Rough figures, taken from calculations and perturbed at random

According to approximate HSE06, the As_Si-O_i pair in 4H-SiC (P63mc) has a binding energy (Fermi level at mid-gap) of 0.19 eV.

At the approximate HSE06 level, the N_O-N_O complex in monoclinic HfO2 shows a binding energy, neutral complex from neutral partners of 1.33 eV.

At the approximate HSE06 level, the first-neighbour pair formed by H at an interstitial site and C on the Al sublattice in corundum (Al2O3) (remark: C_Al–H_i(-2) has rearranged away from the named sites) shows an energy of the 0/-2 transition above the valence band top of 5.55 eV.